Neural-network predictions for known or invented materials (not first-principles results):

compound	theory	specific interface energy γ$_{i}$ [J m⁻²]
ScNi/GaN(0001) Schottky contact	ML-DFT (r2SCAN)	-0.2
CoSb/GaP(100) Schottky contact	ML-DFT (r2SCAN)	1.0
HfSi$_{2}$/ZnO(000$\bar{1}$) Schottky contact	ML-DFT (r2SCAN)	-3.1
W$_{5}$Si$_{3}$/4H-SiC(000$\bar{1}$) Schottky contact	ML-DFT (r2SCAN)	2.2
PdSn$_{3}$/ZnO(000$\bar{1}$) Schottky contact	ML-DFT (r2SCAN)	0.9
Y2Au on AlP(001)	ML-DFT (r2SCAN)	-0.6
Hf$_{5}$Si$_{3}$/Si(100) Schottky contact, with segregated Se	ML-DFT (r2SCAN)	0.8
Ni$_{2}$Ga$_{3}$/F-terminated diamond(100) Schottky contact	ML-DFT (r2SCAN)	-2.8
YGa$_{2}$/CdS(10$\bar{1}$0) Schottky contact	ML-DFT (r2SCAN)	-0.6
Ti$_{3}$Pt/Cd$_{2}$SeTe(001) Schottky contact	ML-DFT (r2SCAN)	0.0
NiSi/CdTe(001) Schottky contact	ML-DFT (r2SCAN)	1.3
ErAs on CdTe(001)	ML-DFT (r2SCAN)	0.3
HfSi/H-terminated diamond(100) Schottky contact	ML-DFT (r2SCAN)	2.3
YGa$_{2}$/AlAs(001) Schottky contact	ML-DFT (r2SCAN)	0.2
RhAs/CdSe(0001) Schottky contact	ML-DFT (r2SCAN)	0.8
TiRe/Ge(110) Schottky contact	ML-DFT (r2SCAN)	0.4
Zr$_{2}$Si/GaAs(110) Schottky contact	ML-DFT (r2SCAN)	0.4
Ta5Si3 on AlGaN2(10-10)	ML-DFT (r2SCAN)	2.1
TiAl on AlGaN2(0001)	ML-DFT (r2SCAN)	-0.6
WIr$_{3}$/β-Ga$_{2}$O$_{3}$(001) Schottky contact	ML-DFT (r2SCAN)	2.6
VRh$_{3}$/ZnTe(001) Schottky contact	ML-DFT (r2SCAN)	0.9
IrGa/diamond(111) Schottky contact	ML-DFT (r2SCAN)	3.1
AuSn on O-terminated diamond(001)	ML-DFT (r2SCAN)	-1.4
BeCu/c-BN(001) Schottky contact	ML-DFT (r2SCAN)	3.0
Os on InAlP2(001)	ML-DFT (r2SCAN)	1.6
CaAl$_{2}$/4H-SiC(0001) Schottky contact	ML-DFT (r2SCAN)	1.5
NiAs on AlSb(110)	ML-DFT (r2SCAN)	0.6
Cd on AlGaN2(000-1)	ML-DFT (r2SCAN)	1.7
ScCo/β-Ga$_{2}$O$_{3}$(100) Schottky contact	ML-DFT (r2SCAN)	-3.3
Cu$_{2}$As/diamond(100) Schottky contact	ML-DFT (r2SCAN)	3.9
Er$_{2}$Pt/GaP(100) Schottky contact	ML-DFT (r2SCAN)	-0.9
HfC/Ga$_{2}$AsSb(110) Schottky contact	ML-DFT (r2SCAN)	0.8